# Machine-learning estimates (not calculations)

Crystal  Space group  System  Method  Remark  Result
monoclinic Sr2Ti3O8  #12  -  ML-HSE06, on the structure from r²SCAN  -  ion-clamped dielectric constant from the HSE06 hybrid functional 4.08
Pt3Sn (111) deposited on ZrO2 (100) (polar orthorhombic hafnia structure)  -  -  ML-r²SCAN+rVV10 with HSE06 band edges  -  Schottky barrier Φn 1.85 eV
cubic Ta3MgO (100) surface  #221  -  ML-RPBE  -  RPBE adsorption energy of N -2.53 eV
monoclinic Sr3P14  #14  S-on-P substitution (S_P), in the growth limit that most favours this defect  ML-r²SCAN with HSE06 band edges  further charges may be stable  formation energy (EF = Eg/2) 1.86 eV
α-Ga2O3 (0001)/ZrSi interface  -  -  ML-r²SCAN with HSE06 band edges  this method failed a lab check  Schottky barrier Φn 0.16 eV
AuInS2  Iba2  S vacancy  ML-r²SCAN+rVV10 with HSE06 band edges  further charges may be stable  acceptor ionization energy (0/−1) 1.66 eV
KNbO3/AgNbO3 heterostructure, (001) orientation, at the in-plane lattice constant of PbZr0.25Ti0.75O3  -  -  an ML model of a dielectric-dependent hybrid+SOC  this method failed a lab check  valence band lineup (KNbO3 measured from AgNbO3) -0.69 eV
cubic ZnIrTe  #216  -  ML-r²SCAN+rVV10  -  plasma frequency ωp 5.67 eV
NdBiO4  P21/c  -  ML-r²SCAN  4f levels left out  predicted bandgap 1.41 eV
rhombohedral CuNiSeS (11-20) surface  #160  -  ML-r²SCAN  -  work function Φ 5.52 eV
I-42d MgGeAs2(100) on C2/c Y2SiO5(10-1)  -  -  ML-r²SCAN+rVV10  this method failed a lab check  work of separation per unit area 1.02 J m-2
triclinic K3Na2PtF9  #2  -  ML-r²SCAN  -  formation energy per atom -2.61 eV/atom
monoclinic Ba2SmMgN3  #4  temperature: 300  ML-r²SCAN  -  average lattice thermal conductivity κL at room temperature without isotope scattering (Boltzmann transport equation, r2SCAN) 2.08 W/mK
hexagonal SnGe3As4  #187  -  ML-r²SCAN+rVV10  -  formation energy per atom 0.00 eV/atom
monoclinic CuTaO3  #12  -  ML-PBE0  -  predicted bandgap 3.78 eV
Nb dissolved in Co (hcp) at 600 K  -  -  ML-r²SCAN  -  intergranular segregation free energy -0.49 eV